Estimates from a network trained on simulations for possibly hypothetical materials (not first-principles results).

ML-r2SCAN meta-GGA predicts that RbNa<sub>3</sub>N<sub>4</sub>O<sub>12</sub> in R32 has a hydrostatic bulk modulus of 24 GPa.
ML-r2SCAN meta-GGA predicts that V<sub>2</sub>O<sub>11</sub>S<sub>2</sub> in C2 has a hydrostatic bulk modulus of 36 GPa.
ML-r2SCAN meta-GGA gives La<sub>8</sub>O<sub>2</sub>Si in C2/m a hydrostatic bulk modulus of 38 GPa.
ML-r2SCAN meta-GGA gives Al<sub>3</sub>Ga<sub>3</sub>Cu<sub>2</sub>TeS<sub>9</sub> in P1 a hydrostatic bulk modulus of 57 GPa.
ML-r2SCAN meta-GGA gives Rh3Te8 in R-3 a hydrostatic bulk modulus of 72 GPa.
ML-r2SCAN+rVV10 gives Hf<sub>6</sub>La<sub>12</sub>Ge<sub>3</sub>Se<sub>17</sub> in C2/m a hydrostatic bulk modulus of 74 GPa.
ML-r2SCAN meta-GGA predicts that TiNiB4 in P6/mmm has a hydrostatic bulk modulus of 239 GPa.
ML-r2SCAN meta-GGA gives RhGaSi in F-43m a hydrostatic bulk modulus of 153 GPa.
ML-r2SCAN meta-GGA predicts that ScTi2Zn2 in Cmcm has a hydrostatic bulk modulus of 95 GPa.
ML-r2SCAN meta-GGA predicts that Sc<sub>2</sub>Zr<sub>2</sub>Y<sub>7</sub>La<sub>2</sub>Sr<sub>7</sub> in Cm has a hydrostatic bulk modulus of 26 GPa.
ML-r2SCAN meta-GGA gives Mn2CoNi18Mo3 in P-4m2 a hydrostatic bulk modulus of 219 GPa.
ML-r2SCAN meta-GGA gives PdNiLa<sub>2</sub>C in P4/mmm a hydrostatic bulk modulus of 95 GPa.
ML-r2SCAN meta-GGA gives ZnRuCrNb in F-43m a hydrostatic bulk modulus of 192 GPa.
ML-r2SCAN meta-GGA predicts that Fe<sub>3</sub>MnHf<sub>2</sub> in R-3m has a hydrostatic bulk modulus of 148 GPa.
ML-r2SCAN meta-GGA predicts that In<sub>2</sub>CuMgLa in Imm2 has a hydrostatic bulk modulus of 62 GPa.
ML-r2SCAN meta-GGA predicts that CoMn<sub>2</sub>As<sub>3</sub> in R-3m has a hydrostatic bulk modulus of 88 GPa.
ML-r2SCAN meta-GGA predicts that Co<sub>2</sub>Ba<sub>2</sub>P<sub>2</sub>N in P321 has a hydrostatic bulk modulus of 69 GPa.
ML-r2SCAN meta-GGA gives Pd<sub>2</sub>BaF<sub>8</sub> in C2/m a hydrostatic bulk modulus of 43 GPa.
ML-r2SCAN meta-GGA gives PtRuZr<sub>2</sub> in P4/mmm a hydrostatic bulk modulus of 185 GPa.
ML-r2SCAN+U gives LaNiInRuO6 in R3 a hydrostatic bulk modulus of 170 GPa.
ML-r2SCAN+U predicts that SnTa2O6 in C2/m has a hydrostatic bulk modulus of 90 GPa.
ML-r2SCAN+U predicts that NH<sub>5</sub>VBP<sub>2</sub>O<sub>9</sub> in P2<sub>1</sub>/c has a hydrostatic bulk modulus of 49 GPa.
ML-r2SCAN meta-GGA gives ZrTa<sub>6</sub>Nb in Amm2 a hydrostatic bulk modulus of 181 GPa.
ML-r2SCAN meta-GGA gives CuZnSe<sub>2</sub>O<sub>6</sub> in P2<sub>1</sub>/c a hydrostatic bulk modulus of 57 GPa.
ML-r2SCAN+U gives Rb2CoSiO4 in Cmc21 a hydrostatic bulk modulus of 46 GPa.
ML-r2SCAN meta-GGA gives AlZnCu<sub>2</sub>S<sub>4</sub> in I-42m a hydrostatic bulk modulus of 84 GPa.
ML-r2SCAN meta-GGA gives Al<sub>2</sub>CuIr<sub>2</sub>CrW<sub>2</sub> in P-4m2 a hydrostatic bulk modulus of 241 GPa.
ML-r2SCAN meta-GGA predicts that BiGaZn in F-43m has a hydrostatic bulk modulus of 51 GPa.
ML-r2SCAN+rVV10 predicts that PbCs<sub>3</sub>FrCl<sub>6</sub> in C2/m has a hydrostatic bulk modulus of 17 GPa.
ML-r2SCAN meta-GGA gives Ba15Sr2La3Au20 in R3 a hydrostatic bulk modulus of 34 GPa.
ML-r2SCAN meta-GGA gives Nb<sub>2</sub>Ta<sub>3</sub>O<sub>5</sub>F<sub>15</sub> in Pna2<sub>1</sub> a hydrostatic bulk modulus of 26 GPa.
ML-r2SCAN meta-GGA gives Pt<sub>2</sub>V<sub>6</sub>Mg<sub>8</sub>Hf<sub>3</sub>Ca in Pmmn a hydrostatic bulk modulus of 70 GPa.